Estimates from a network trained on simulations for possibly hypothetical materials (not calculations)

Sr3Ti2O7 (space group Fmm2, no. 42) | ML-r²SCAN | maximum piezoelectric strain constant in shear: 65 pC/N
BaSrF4 (space group Cmc21, no. 36) | ML-r2SCAN+U and HSE06 | maximum piezoelectric strain constant in shear: 26.7 pC/N
SrYAsS (space group Pmn21, no. 31) | ML-r²SCAN | maximum piezoelectric strain constant in shear: 4.4 pC/N
UCuAsW2O7 (space group Cc, no. 9) | ML-r²SCAN | maximum piezoelectric strain constant in shear: 16.3 pC/N
Ag6TaNbTe8 (space group P-4m2, no. 115) | ML-r2SCAN+rVV10 and r2SCAN | maximum piezoelectric strain constant in shear: 9.8 pC/N
BiInO3 (space group R3c, no. 161) | ML-r²SCAN | maximum piezoelectric strain constant in shear: 223 pC/N
BeZn4Te4O (space group Imm2, no. 44) | ML-r2SCAN+rVV10 and r2SCAN | maximum piezoelectric strain constant in shear: 4.1 pC/N
Fe2SeS (space group P4mm) | ML-r2SCAN+rVV10 and HSE06 | maximum piezoelectric strain constant in shear: 4.8 pC/N